Surrogate-model predictions

Within ML-estimated HSE06, one Cl atom in place of a host O atom paired with the Li-on-Ga substitution at nearest-neighbour distance in monoclinic Ga2O3 (remark: shallow levels aren't counted) is found to have a +1/0 ionization level above the VBM of 1.15 eV.
Within ML-estimated HSE06, sodium replacing a lanthanum atom next to sulfur on the oxygen site in rhombohedral LaAlO3 [R-3c] (remark: shallow levels aren't counted) is found to have a transition level above valence band (+4/+2) of 0.92 eV.